Calculated results with some random noise added

diamond cubic Si, complex of one Se atom in place of a host Si atom and H at an interstitial site at nearest-neighbour separation; approximate HSE06; transition level above valence band (+1/0) 1.49 eV
polar orthorhombic HfO2, La-on-Hf substitution with the Si-on-Hf substitution as its nearest neighbour; approximate HSE06 (remark: the host may rearrange around La_Hf–Si_Hf(+2); the host may rearrange around La_Hf(+1)); association energy for La_Hf(+1) + Si_Hf(+1) → La_Hf–Si_Hf(+2) 0.56 eV
zinc-blende GaP, S_P-H_i complex; approximate HSE06; +2/0 ionization level above the VBM 0.78 eV
α-Al2O3 in R-3c, complex of germanium at an aluminum site and magnesium replacing an aluminum atom; approximate HSE06 (remark: some electrons of Ge_Al–Mg_Al(-3) may be the host's own); energy lowering upon pairing, Ge_Al(-2) + Mg_Al(-1) → Ge_Al–Mg_Al(-3) -0.07 eV
bulk hexagonal BN, B on N's site next to C on N's site; approximate HSE06; binding energy with pair and constituents neutral 1.08 eV
beta-Si3N4, C_N-Si_N complex; approximate HSE06 (remark: the host may rearrange around C_N–Si_N(+4); C_N–Si_N(+4) may not be converged; the host may rearrange around C_N–Si_N(+2)); thermodynamic +4/+2 level above the valence band -0.05 eV
rhombohedral LaAlO3, Si_Al substitution paired with the lanthanum vacancy; approximate HSE06; charge-conserving binding energy for Si_Al(+1) + v_La(-2) → Si_Al–v_La(-1) 0.13 eV
alpha-SnO, potassium atom occupying a tin site paired with yttrium substituting for tin; approximate HSE06; binding energy of the neutral pair 1.07 eV
α-quartz GeO2 in P3121, single F atom replacing O with a single O vacancy as its nearest neighbour; approximate HSE06; complex binding energy for total charge +1 0.52 eV
monoclinic ZrO2, nearest-neighbor pair of Ti on the Zr site and a Ga atom occupying a Zr site; approximate HSE06; energy of the -1/-2 transition below the conduction band bottom 1.59 eV
wurtzite ZnO, F_O-In_Zn complex; approximate HSE06; E(+2/0) − E_VBM 2.73 eV
α-quartz SiO2, extra, interstitial fluorine atom; approximate HSE06 (remark: F_i can rearrange into a lower defect); ε(0/-1) referenced to the valence band edge 2.17 eV